A fitted model's guesses for possibly hypothetical materials (not simulated directly).

We ran ML-r2SCAN+rVV10 with HSE06 band edges on Li on Cd's site in HgCd3Se4 [Pmn21] (remark: further charges may be stable) and found that its (0/−1) level relative to the valence band maximum is 0.04 eV.

When a vacancy on the Se sublattice (V_Se) in Ga₂SeS₂ [I4₁md, #109] is calculated with ML-DD-RSH-CAM (remark: further charges may be stable), the (0/−1) level relative to the valence band maximum is 2.82 eV.

When F incorporated on the Te sublattice (F_Te) in RuTe₂ [Pnnm, #58] is calculated with ML-DD-RSH-CAM (remark: further charges may be stable), the (0/−1) level relative to the valence band maximum is 0.35 eV.

When cobalt substituting for dysprosium in rhombohedral KDyS2 [R-3m] is calculated with ML-r2SCAN+rVV10 with HSE06 band edges (remark: further charges may be stable; 4f levels left out), the (0/−1) level relative to the valence band maximum is 1.18 eV.

When Al incorporated on the Se sublattice (Al_Se) in Be₄Te₃Se [P4̄m2, #115] is calculated with ML-r2SCAN with HSE06 band edges (remark: further charges may be stable), the (0/−1) level relative to the valence band maximum is 1.48 eV.

When V on Zn's site in RbZn2(HPO4)(PO4) [P-1] is calculated with ML-DD-RSH-CAM (remark: further charges may be stable), the (0/−1) level relative to the valence band maximum is 8.28 eV.

We ran ML-DFT-HSE06 on Zn on the Sr site (Zn_Sr) in Sr₂ZnMoO₆ [Fm3̄m, #225] (remark: further charges may be stable) and found that its (0/−1) level relative to the valence band maximum is 3.35 eV.

When Zn on Te's site in AgCuAl2Te4 [I-4] is calculated with ML-DFT-HSE06 (remark: further charges may be stable), the (0/−1) level relative to the valence band maximum is 1.16 eV.

We ran ML-r2SCAN with HSE06 band edges on N on O's site in K2Nb4O11 [P-1] (remark: further charges may be stable) and found that its (0/−1) level relative to the valence band maximum is 1.68 eV.

We ran ML-DD-RSH-CAM on Mg incorporated on the Ga sublattice (Mg_Ga) in Ga₆AsCSe₆S₆ [Pc, #7] (remark: further charges may be stable) and found that its (0/−1) level relative to the valence band maximum is 0.87 eV.

When Mg incorporated on the In sublattice (Mg_In) in In₃AlP₄ [P4̄3m, #215] is calculated with ML-DFT-HSE06 (remark: further charges may be stable), the (0/−1) level relative to the valence band maximum is 0.07 eV.

When Tl on the Mo site (Tl_Mo) in Tl₂MoO₆ [P4₂/mnm, #136] is calculated with ML-DFT-HSE06 (remark: further charges may be stable), the (0/−1) level relative to the valence band maximum is 0.79 eV.